Neural-network predictions for possibly hypothetical materials (not simulated directly).

Calculations on C on O's site in Pb(OH)Cl in C2/m with ML-DD-RSH-CAM (remark: further charges may be stable) yield an ε(0/+) − E_v of 2.73 eV.

Calculations on a-Ga₁₆Si₂₀Sb₅Te₅₉ with ML-r2SCAN+D3 (remark: a learned potential made the glass) yield a formation energy per atom (ΔE_f) of -0.11 eV per atom.

With ML-r2SCAN+rVV10, we obtain for phosphorene monolayer/Bi(01-12) an unrelaxed work of separation W_sep of 0.40 J m⁻².

With ML-HSE06, we obtain for CaAs₂ (0 1 1) in No. 14 (from the bulk band edges) an IP of 3.80 eV.

Calculations on YVO₄ in No. 88 with ML-HSE06 yield a formation enthalpy of -3.14 eV per atom.

With ML-r2SCAN+rVV10, we obtain for GeAsSe in P-1 (remark: without LO-TO splitting) a highest phonon wavenumber at q = 0 (without LO–TO splitting) of 314 cm^-1.

With an ML model of a dielectric-dependent hybrid + SOC, we obtain for a β-Al₀.₅In₀.₂₅Ga₁.₂₅O₃/β-Al₁.₅In₀.₂₅Ga₀.₂₅O₃ heterostructure, strained to β-Al₁.₅In₀.₅O₃ (001) (remark: this method failed a lab check) a valence band offset E_v(β-Al₀.₅In₀.₂₅Ga₁.₂₅O₃) − E_v(β-Al₁.₅In₀.₂₅Ga₀.₂₅O₃) of 0.37 eV.

With ML-r2SCAN+rVV10 with HSE06 band edges, we obtain for P-3m1 PtTe2(0001) on F-43m GaP(110) (remark: this method failed a lab check) a Schottky barrier height for electrons of 1.28 eV.

Calculations on amorphous 63Ta₂O₅·37Lu₂O₃ with ML-r²SCAN (remark: a learned potential made the glass) yield a zero-frequency dielectric constant of 16.8.

With ML-HSE06, we obtain for an In-for-Cd substitution (In_Cd) in ordered CdGe₀.₅Si₀.₅P₂ in No. 82 (remark: further charges may be stable) an ε(0/+) − E_v of 2.03 eV.

Calculations on MgSc₂SnO₆ in No. 146 with ML-r²SCAN yield a bulk modulus B_0 of 170 GPa.

With ML-r²SCAN, we obtain for Ni₃Li₂ (2 0 -1) in No. 2 a surface energy σ of 1.16 J m⁻².

Calculations on a-Al₁₅Ge₄₁Te₆Se₃₈ with ML-r2SCAN with HSE06's shift (remark: a learned potential made the glass; this method failed a lab check) yield an estimated E_Tauc of 0.95 eV.

Calculations on Fm-3m TiC(100) on Pmn21 Cu3PSe4(010) with ML-r2SCAN+rVV10 (remark: this method failed a lab check) yield an ideal work of separation (W_sep) of 0.85 J m⁻².

Calculations on LiCa₃OsO₆ in No. 167 with ML-r2SCAN and r2SCAN+rVV10 yield a static dielectric constant κ of 15.5.

Calculations on a LaZn contact to 6H-SiC(000-1) with ML-r²SCAN yield an interface energy per unit area of 1.40 J m⁻².

With ML-r²SCAN, we obtain for ordered Ba₀.₅Sr₃.₅Ga₆O₁₂Se (11-20) in No. 160 an IP of 4.23 eV.

Calculations on InHg2CuCl6 in P1 with ML-r²SCAN yield a formation enthalpy of -0.89 eV per atom.

With ML-r²SCAN, we obtain for Sr₂SiO₅ (1 1 0) in No. 44 (from the bulk band edges) an IP of 4.81 eV.

With ML-r²SCAN, we obtain for amorphous SiO2/HfO2 with an oxide layer of 50% Be and 50% Nd (remark: a learned potential made the glass; this method failed a lab check; the HfO2 is largely crystalline) a threshold voltage shift ΔV_th of -0.311 V.

With ML-r2SCAN+rVV10, we obtain for GaSe monolayer/Ta₂Se an unrelaxed work of separation W_sep of 0.28 J m⁻².

Calculations on rhombohedral Bi₂Te₂Se(0001) on tetragonal Ca₄As₂O(001) with ML-r2SCAN+rVV10 with HSE06 band edges yield a valence band offset E_v(Bi₂Te₂Se) − E_v(Ca₄As₂O) of -0.61 eV.

Calculations on cubic MgAl₂O₄(100) on cubic CsPbCl₃(100) with ML-r2SCAN+rVV10 with HSE06 band edges yield a valence band offset E_v(MgAl₂O₄) − E_v(CsPbCl₃) of -3.12 eV.

Calculations on tetragonal Ta₂Se(001) deposited on orthorhombic Ag₂O₃(110) with ML-r2SCAN+rVV10 with HSE06 band edges (remark: this method failed a lab check) yield a Schottky barrier height for electrons of 0.23 eV.

Calculations on AgBS₂ in No. 15 with ML-HSE06 yield an ion-clamped dielectric constant of 5.67.

With ML-r2SCAN with HSE06 band edges, we obtain for a Pd₂Ge contact to 6H-SiC(0001) (remark: this method failed a lab check) a Schottky barrier height for electrons of 1.30 eV.

With ML-HSE06 + SOC, we obtain for In0.25Ga0.75As0.75Sb0.25/Cd0.875Mg0.125S0.8125Te0.1875 on InP(001) (remark: this method failed a lab check) a conduction band offset E_c(Cd₀.₈₇₅Mg₀.₁₂₅S₀.₈₁₂₅Te₀.₁₈₇₅) − E_c(In₀.₂₅Ga₀.₇₅As₀.₇₅Sb₀.₂₅) of 0.02 eV.

Calculations on monolayer α-In2Se3 (octahedral In down) on Mg(0001) with ML-r2SCAN+rVV10 with HSE06 band edges (remark: this method failed a lab check) yield a Schottky barrier height for electrons of -0.30 eV.

Calculations on Cu₂Mg₇O₉ in No. 2 with ML-r²SCAN (remark: without LO-TO splitting) yield a highest phonon wavenumber at q = 0 (without LO–TO splitting) of 618 cm^-1.

With ML-r²SCAN, we obtain for Ga₂RePt (2 1 1) in No. 225 a work function Φ of 4.71 eV.

Calculations on tetragonal Cu₂ZnGeS₄(001) on cubic AlP(110) with ML-r2SCAN+rVV10 with HSE06 band edges yield a valence band offset E_v(Cu₂ZnGeS₄) − E_v(AlP) of 0.89 eV.

With ML-r2SCAN with HSE06's shift, we obtain for amorphous 63HfO₂·28.3SiO₂·8.7Ta₂O₅ (remark: a learned potential made the glass; this method failed a lab check) an estimated E_Tauc of 5.19 eV.